# Predictions of a model fitted to DFT for real and hypothetical materials (not first-principles results)

| Compound | Symmetry | Theory | Ionization potential [eV] |
|---|---|---|---|
| BaGeMgN3Na(0 0 1) surface | C2/m, monoclinic | ML-r²SCAN | 2.41 |